Learned estimates of DFT results for materials that may not exist

C on Sr's site in Sr2CaAs2 (Ibam) (in the growth that favours it most) was studied in ML-r2SCAN+rVV10 with HSE06 band edges (remark: further charges may be stable), where its formation energy for E<sub>F</sub> in the middle of the band gap equals 3.2 eV.
The Zr<sub>i</sub> defect in SnZrO<sub>4</sub> (Pc, no. 7) (in the growth that favours it most) was studied in ML-r2SCAN with HSE06 band edges (remark: further charges may be stable), where its formation energy for E<sub>F</sub> in the middle of the band gap equals 2.3 eV.
Within ML-r2SCAN with HSE06 band edges, interstitial O in Ba2(BO3)Br (P-3m1) (in the growth that favours it most) (remark: further charges may be stable) is found to have a formation energy for E<sub>F</sub> in the middle of the band gap of 1.6 eV.
Within ML-r2SCAN with HSE06 band edges, the N<sub>O</sub> defect in ordered Sn<sub>0.75</sub>Ge<sub>0.25</sub>O<sub>2</sub> (I-42m, no. 121) (in the growth that favours it most) (remark: further charges may be stable) is found to have a formation energy for E<sub>F</sub> in the middle of the band gap of 2.7 eV.
Within ML-r2SCAN with HSE06 band edges, the V<sub>P</sub> defect in LiSi<sub>2</sub>P<sub>3</sub> (Cc, no. 9) (in the growth that favours it most) (remark: further charges may be stable) is found to have a formation energy for E<sub>F</sub> in the middle of the band gap of 2.0 eV.
Within an ML model of the study of a defect (r2SCAN+rVV10, against HSE06's band edges), the Cu<sub>i</sub> defect in Au<sub>2</sub>BaSiSe<sub>4</sub> (I222, no. 23) (remark: further charges may be stable) is found to have an energy of formation of the defect with the Fermi energy at the gap centre, in the growth limit that favours it of 1.3 eV.
Within an ML model of the study of a defect (r2SCAN, against HSE06's band edges), interstitial H in ZnAl2GeN4 (I-42m) (remark: further charges may be stable) is found to have an energy of formation of the defect with the Fermi energy at the gap centre, in the growth limit that favours it of 1.7 eV.
Ho on Te's site in Cd4ZnTe5 (R3m) was studied in an ML model of the study of a defect (r2SCAN+rVV10, against HSE06's band edges, with one trapped carrier's self-interaction removed) (remark: further charges may be stable), where its energy of formation of the defect with the Fermi energy at the gap centre, in the growth limit that favours it equals 2.7 eV.
Within ML-r2SCAN with HSE06 band edges, the La<sub>Ca</sub> defect in CaAl<sub>2</sub>O<sub>7</sub>B<sub>2</sub> (R-3c, no. 167) (in the growth that favours it most) (remark: further charges may be stable) is found to have a formation energy for E<sub>F</sub> in the middle of the band gap of 0.0 eV.
Within ML-r2SCAN+rVV10 with HSE06 band edges, the V<sub>S</sub> defect in TlBiBa<sub>2</sub>S<sub>5</sub> (Cmc2<sub>1</sub>, no. 36) (in the growth that favours it most) (remark: further charges may be stable) is found to have a formation energy for E<sub>F</sub> in the middle of the band gap of 0.8 eV.
Interstitial Ni in In3AlAs4 (P-43m) was studied in an ML model of the study of a defect (r2SCAN+rVV10, against HSE06's band edges) (remark: further charges may be stable), where its energy of formation of the defect with the Fermi energy at the gap centre, in the growth limit that favours it equals 1.9 eV.
The Cu<sub>As</sub> defect in Cu<sub>6</sub>Ge<sub>3</sub>As<sub>4</sub>S<sub>12</sub> (R3, no. 146) (in the growth that favours it most) was studied in ML-r2SCAN with HSE06 band edges (remark: further charges may be stable), where its formation energy for E<sub>F</sub> in the middle of the band gap equals 0.6 eV.
The Y<sub>Ca</sub> defect in AgCaSbTe<sub>3</sub> (P2<sub>1</sub>/m, no. 11) (in the growth that favours it most) was studied in ML-r2SCAN+rVV10 with HSE06 band edges (remark: further charges may be stable), where its formation energy for E<sub>F</sub> in the middle of the band gap equals 0.4 eV.
Within ML-r2SCAN with HSE06 band edges, the Sr<sub>K</sub> defect in VK<sub>3</sub>O<sub>3</sub>S (P2<sub>1</sub>/m, no. 11) (in the growth that favours it most) (remark: further charges may be stable) is found to have a formation energy for E<sub>F</sub> in the middle of the band gap of -0.3 eV.
La on Ca's site in Ca2AgBiS4 (Fmm2) (in the growth that favours it most) was studied in ML-r2SCAN with HSE06 band edges (remark: further charges may be stable), where its formation energy for E<sub>F</sub> in the middle of the band gap equals 0.4 eV.
The Sn<sub>Sb</sub> defect in AlPd<sub>2</sub>Hf<sub>2</sub>Sb (I-42d, no. 122) (in the growth that favours it most) was studied in ML-r2SCAN with HSE06 band edges (remark: further charges may be stable), where its formation energy for E<sub>F</sub> in the middle of the band gap equals 0.4 eV.
Within ML-r2SCAN+rVV10 with HSE06 band edges, the Y<sub>Sn</sub> defect in SnAu<sub>2</sub>BaS<sub>4</sub> (C222<sub>1</sub>, no. 20) (in the growth that favours it most) (remark: further charges may be stable) is found to have a formation energy for E<sub>F</sub> in the middle of the band gap of 1.3 eV.
Within an ML model of the study of a defect (r2SCAN, against HSE06's band edges), the N<sub>O</sub> defect in W<sub>2</sub>LaHgO<sub>8</sub> (C2/m, no. 12) (remark: further charges may be stable) is found to have an energy of formation of the defect with the Fermi energy at the gap centre, in the growth limit that favours it of 3.0 eV.
Within ML-r2SCAN with HSE06 band edges, the Ti<sub>In</sub> defect in InCuSiS<sub>4</sub> (I-4, no. 82) (in the growth that favours it most) (remark: further charges may be stable) is found to have a formation energy for E<sub>F</sub> in the middle of the band gap of 0.8 eV.
The At<sub>Se</sub> defect in In<sub>2</sub>AgPSe<sub>2</sub> (I-4m2, no. 119) (in the growth that favours it most) was studied in ML-r2SCAN+rVV10 with HSE06 band edges (remark: further charges may be stable), where its formation energy for E<sub>F</sub> in the middle of the band gap equals 1.0 eV.
Within ML-r2SCAN+rVV10 with HSE06 band edges, Li on Hg's site in Mg2HgSe3 (Imm2) (in the growth that favours it most) (remark: further charges may be stable) is found to have a formation energy for E<sub>F</sub> in the middle of the band gap of 0.4 eV.
The V<sub>H</sub> defect in H<sub>2</sub>Al<sub>2</sub>NSe<sub>3</sub> (Pmmm, no. 47) (in the growth that favours it most) was studied in ML-r2SCAN with HSE06 band edges (remark: further charges may be stable), where its formation energy for E<sub>F</sub> in the middle of the band gap equals 0.7 eV.
The Se<sub>i</sub> defect in ScBi<sub>3</sub>O<sub>6</sub> (R-3, no. 148) (in the growth that favours it most) was studied in ML-r2SCAN with HSE06 band edges (remark: further charges may be stable), where its formation energy for E<sub>F</sub> in the middle of the band gap equals 2.5 eV.
The Au<sub>Ga</sub> defect in GaAu<sub>3</sub>BaS<sub>4</sub> (Pna2<sub>1</sub>, no. 33) (in the growth that favours it most) was studied in ML-r2SCAN with HSE06 band edges (remark: further charges may be stable), where its formation energy for E<sub>F</sub> in the middle of the band gap equals 0.9 eV.